Machine-learning estimates for real and hypothetical materials

fcc Pb(110) on top of cubic antiperovskite Ca3PN(110) was studied in ML-r2SCAN+rVV10 with HSE06 band edges (remark: this method failed a lab check), where its Schottky barrier height for electrons equals 1.19 eV.
Within ML-r2SCAN+rVV10 with HSE06 band edges, trigonal Ta2C(10-10) on top of kesterite Cu2ZnSnS4(100) (remark: this method failed a lab check) is found to have a Schottky barrier height for electrons of 0.46 eV.
Within ML-r2SCAN+rVV10 with HSE06 band edges, Heusler Co2FeGa(110) on top of cubic CdS(110) (remark: this method failed a lab check) is found to have a Schottky barrier height for electrons of -0.19 eV.
Within ML-r2SCAN+rVV10 with HSE06 band edges, Im-3m Fe(100) on Fd-3m La2Zr2O7(110) (remark: this method failed a lab check) is found to have a Schottky barrier height for electrons of 1.59 eV.
Within ML-r2SCAN+rVV10 with HSE06 band edges, cubic YMg(110) on top of orthorhombic YF3(010) (remark: this method failed a lab check) is found to have a Schottky barrier height for electrons of 2.59 eV.
Within ML-r2SCAN+rVV10 with HSE06 band edges, tetragonal CoSn2(110) on top of cubic CaO(100) (remark: this method failed a lab check) is found to have a Schottky barrier height for electrons of 2.44 eV.
I4/mmm WSi2(001) on P4/nmm BaZrN2(001) was studied in ML-r2SCAN+rVV10 with HSE06 band edges (remark: this method failed a lab check), where its Schottky barrier height for electrons equals 1.12 eV.
Within ML-r2SCAN+rVV10 with HSE06 band edges, hexagonal Ho(10-10) on top of orthorhombic Ag3PS4(010) (remark: this method failed a lab check; 4f levels left out) is found to have a Schottky barrier height for electrons of 1.09 eV.